Ga$_2$SbAs (P$\bar{4}$m2) was studied in ML-r2SCAN+rVV10, where its average sound speed v$_{avg}$ equals 2.98 km s⁻¹.
Within ML-r2SCAN+rVV10 shifted to the HSE06 gap, Ba$_2$LaPaS$_6$ (R3) is found to have a direct-transition absorption coefficient α(589 nm) of 0.0 per μm.